## TaSe3(10-1)/WSe2(0001)
ML-r²SCAN+rVV10 results
remark: this method failed a lab check
work of separation per unit area: 0.26 J m⁻²